Ba4CaTi5O15(001) surface (space group Cm), from the bulk band edges
functional: ML-HSE06
ionization energy: 5.02 eV

CaGe(BO3)2 (space group R-3)
functional: ML-r2SCAN
electronic dielectric constant: 3.10